Surrogate-model predictions

P4/nmm neodymium oxychloride (001) with a F-43m copper(I) iodide (110) overlayer by ML-estimated r2SCAN+rVV10 → W_sep 0.21 J m⁻²